Estimated by a model fitted to DFT

Formula, Space group, System, Theory, Result
ordered Hf₀.₅Zr₀.₅O₂, "Pc, monoclinic", "complex formed by a carbon dopant on a zirconium site and a silicon dopant on a hafnium site, ordered arrangement of the alloy atoms", ML-predicted DFT-HSE06, E_bind (positive = bound) for (C_Zr-Si_Hf)⁴⁻ from C_Zr⁴⁻ + Si_Hf⁰ 1 eV
3C-SiC, F-43m, O on C's site next to S on C's site, ML-estimated DFT-HSE06, E_bind (positive = bound) for (O_C-S_C)⁴⁺ from O_C²⁺ + S_C²⁺ -1.75 eV
monoclinic hafnium oxide, -, complex formed by a beryllium dopant on a hafnium site and lithium in an interstitial position, ML-DFT-HSE06, E_bind (positive = bound) for (Be_Hf-Liᵢ)²⁺ from Be_Hf⁺ + Liᵢ⁺ 0.99 eV
alpha-quartz silica, "P3₂21, trigonal", complex formed by an iron dopant on a silicon site and a lithium dopant on a silicon site, estimated DFT-HSE06, E_bind (positive = bound) for (Fe_Si-Li_Si)⁺ from Fe_Si⁰ + Li_Si⁺ 1.65 eV
ZB gallium arsenide, -, complex formed by a titanium dopant on a gallium site and lithium in an interstitial position, ML-estimated DFT-HSE06, E_bind (positive = bound) for Fermi energy at mid-gap 0.05 eV
sinoite (disilicon dinitride oxide), -, complex formed by a barium dopant on a silicon site and an oxygen vacancy, ML-predicted DFT-HSE06, E_bind (positive = bound) for (Ba_Si-V_O)²⁺ from Ba_Si⁰ + V_O²⁺ 3.94 eV
baddeleyite (zirconia), -, complex formed by a titanium dopant on a zirconium site and copper in an interstitial position, ML-DFT-HSE06, E_bind (positive = bound) for (Ti_Zr-Cuᵢ)²⁺ from Ti_Zr⁰ + Cuᵢ²⁺ 0.38 eV
wurtzite zinc oxide, -, complex formed by a rhenium dopant on a zinc site and a tantalum dopant on a zinc site, ML-estimated DFT-HSE06, E_bind (positive = bound) for (Re_Zn-Ta_Zn)²⁺ from Re_Zn⁺ + Ta_Zn⁺ -0.12 eV